Calculated results with some random noise added

An O vacancy defect complexed with H in an interstitial position (Vac_O–H_i) in alpha-alumina (space group R-3c, no. 167) was studied in approximate HSE06, where its complex binding energy (neutral pair from neutral constituents, energy cost of separating the pair) equals 2.54 eV.